Output of a DFT surrogate (not first-principles results):

With ML-r2SCAN, we obtain for Ca7YV4Se2N2O18 in No. 8 an effective mass of electrons of 7.2 mₑ.

With ML-r2SCAN, we obtain for ZnSiTeO6 in No. 149 a mean linear CTE at 300 K of 8.1 ppm/°C.

Calculations on GaAs0.375Sb0.625/Cd0.5625Mg0.4375S0.6875Te0.3125 on InP(001) with ML-HSE06 + spin-orbit coupling (remark: this method failed a lab check) yield a barrier height for holes going from the first layer to the second layer of 1.26 eV.

With ML-r2SCAN+rVV10, we obtain for a-Sn0.71Ba0.15Si0.14O1.85 (remark: a learned potential made the glass) a mass density of 5.74 g cm⁻³.

Calculations on NaAgCl4 in No. 14 with ML-HSE06 yield a predicted band gap E_g of 1.81 eV.

Calculations on TiTe2(0001) (P-3m1)/Al2O3(0001) (R-3c) with ML-r2SCAN+rVV10 (remark: this method failed a lab check) yield a work per unit area to separate the interface into two free surfaces of 0.44 J/m2.

With ML-r2SCAN+rVV10 with HSE06 band edges, we obtain for the WSi2N4 monolayer/ZrSiTe interface (remark: this method failed a lab check) a Schottky barrier to the conduction band of 1.90 eV.

Calculations on the AgTlTe2 (01-12) surface in No. 167 (from the bulk band edges) with ML-HSE06 yield a valence band maximum below the vacuum level of 5.06 eV.